Estimates, from a fitted model

Columns: ML-estimated Debye temperature [kelvins]; ML-estimated T_m [K]; ML-estimated formation enthalpy [eV per atom]; ML-estimated highest phonon frequency [cm⁻¹]
GaPt2S2: 254 1281 -0.56 410
hexagonal B2 Ir3 Tm1 (P6/mmm): 383 2493 -0.67 640
ZnNbNi2Sb2: 303 1350 -0.37 260
Bi9 Co2 Sr1: 134 744 -0.11 170
SrFe2Sb0.2As1.8: 262 1521 -0.60 270
Pd5C2Ge: 258 1270 -0.04 670
Zr0.25Hf0.75: 233 2159 -0.06 140
As3 Pd1: 283 960 -0.23 260
As6Te2H9: 168 438 0.10 1900
Ba1 Ca1 Sn1: 201 1520 -0.74 170
Mo5P0.38B2.62: 533 2472 -0.39 610
Te3.9CuIr2S0.1: 160 1232 -0.27 240
ZrNi2Sn0.96Ge0.04: 304 1741 -0.60 210
Al2 As2 Cd1: 283 1258 -0.40 380
Ba1 Pd2 Ti1: 177 1300 -0.54 220
Ge1 Hf1 Ni2: 297 1732 -0.66 230
Nb1 Os2: 354 2753 -0.11 260
Tb3Ir2Ge3: 283 2007 -0.96 240
tetragonal Al2 Co1 Sm1 (P4/nmm): 342 1370 -0.51 350
Ca2ZnP2(H2O5)2: 487 1093 -2.32 2500
Ce0.09Ho0.91 (R-3m): 170 1530 -0.07 140
Zr2Pd2Bi: 219 1624 -0.72 210
N1 Nb6 Ni6: 402 1734 -0.39 490
Ar0.95La0.05: 103 124 -1.04 260
hexagonal F2 (P6_3/mmc): 156 76.5 -0.22 1100
tetragonal Ag1 S2 Sm1 (I-42d): 240 1486 -1.51 290
ZrNiSi: 512 2034 -0.94 390
Be13 Sr1: 941 1775 -0.04 850
Ce1 Ga4 Ni1: 300 1227 -0.57 250
Br2 O5: 222 378 0.03 890
tetragonal Bi1 Cd1 Zr1 (P4/nmm): 204 1330 -0.39 200
Eu1 Pt1: 173 1849 -1.02 110